Estimates, from a fitted model

Columns: ML-estimated C_44 [GPa]; ML-estimated melting temperature [kelvins]; ML-estimated Debye temperature [kelvin]; ML-estimated thermal conductivity [W/(m K)]
BP$_{0.4}$As$_{0.6}$: 169, 2091, 740, 270
PdC (P63mc): 50, 1426, 350, 28
Ba4Zr2Si3W6O32: 38.3, 1650, 360, 1.8
Ca$_{3}$FeTe$_{4}$: 19.7, 1449, 210, 1.2
BaTi$_{0.3}$Mn$_{0.7}$O$_{3}$: 51, 1804, 430, 1.9
TiN$_{0.72}$Li$_{0.24}$: 110, 2470, 700, 21
AgGaS0.2Se1.8: 20.7, 1109, 200, 0.60
HgGeO₃: 20.4, 1075, 290, 4.4
CuPd$_{2}$Sb: 51, 1217, 210, 27
Cr$_{0.81}$Fe$_{0.19}$ (Im$\bar{3}$m, cubic): 119, 1760, 560, 13
Ag$_{3}$Br$_{7}$Co$_{2}$: 6.3, 637, 130, 0.54
Y$_{0.95}$Ho$_{0.05}$Se: 18.2, 2277, 250, 16
SZr$_{2}$: 87, 2180, 370, 14
H$_{2}$Ni: 78, 902, 590, 40
TaTeTi: 22.0, 1937, 220, 6.8
Cd2TeF8: 17.3, 810, 230, 0.8